Surrogate-model predictions

InGaZnO4 (P2/m), O on Zn's site next to Ta on Ga's site, an ordered alloy; ML-estimated HSE06; binding energy (energy released on pairing) for O_Zn (q = +2) + Ta_Ga (q = +2) → (O_Zn–Ta_Ga) (q = +4) -0.78 eV
bixbyite diindium trioxide, substitutional selenium on the oxygen site paired with the potassium interstitial; estimated HSE06 (remark: shallow levels aren't counted); (+1/+3) defect level above the top of the valence band 1.01 eV